Learned estimates of DFT results (not first-principles results):

Formula & Symmetry & Functional & ε(0) \\
\hline
Ag$_2$CuFeO$_4$ & #10 & ML-r2SCAN+U and HSE06 & 13.6 \\
NiCr2S4 & C2/m & ML-r2SCANh & 14.5 \\
MoRhOF$_4$ & #62 & ML-r2SCAN+U and HSE06 & 6.36 \\
Ta$_2$CrSbO$_8$ & #65 & ML-r2SCAN+U and HSE06 & 31.0 \\
Li3TiCu3Ge6Bi2Te14 & R3m & ML-r²SCAN & 105 \\
barium yttrium oxide & #63 & ML-r²SCAN & 19.4 \\
Pd$_3$SeS$_2$Cl$_4$F$_2$ & #2 & ML-r2SCAN and r2SCAN+rVV10 & 8.2 \\
Fr$_2$KAl$_3$F$_{12}$ & #166 & ML-r²SCAN & 7.2 \\